According to ML-HSE06 on a learned potential's paths, Hg(i) diffusion in Hg3ZnS4 (#63) (ion charge: 2, path: the easiest) has a migration barrier of 0.38 eV.

At the ML-r2SCAN+rVV10 level, the TiS3 monolayer/TiS2 interface shows a unrelaxed work of separation of 0.28 J/m².

At the ML-r2SCAN+rVV10 level, In0.19Ge0.23Te0.17Se0.41 glass (remark: a learned potential made the glass) shows a formation energy of -0.28 eV/atom.

At the ML-DFT (r2SCAN) level, crystalline Au3Cu on amorphous ZrO2 with 7 O/nm² between them (remark: a learned potential made the glass; this method failed a lab check) shows an effective work function of 6.19 eV.

According to an ML model of the study of adsorption in HSE06+D4 (starting from r2SCAN's structures), MnPtGe (121) (#62) has an adsorption energy of F by HSE06+D4 of -0.79 eV.

At the ML-r2SCAN+rVV10 level, the Zr-terminated Zr2SnC(0001)–Au(111) interface (remark: this method failed a lab check) shows a work of separation of 4.19 J/m².

At the ML-DFT (r2SCAN) level, AlBa2(OH)7 (P-1) shows an electronic permittivity of 2.71.

At the ML-HSE06 with spin–orbit coupling level, Si0.125Ge0.75Sn0.125/Si0.625Ge0.375 on GaAs(001) (remark: this method failed a lab check) shows a hole barrier from the first layer into the second of 0.56 eV.